Surrogate-model predictions

crystal; case; method; migration barrier [eV]
Ge (germanium); vacancy-mediated Ga diffusion on the Ge sublattice, 1+ charge state; estimated HSE06; 1.34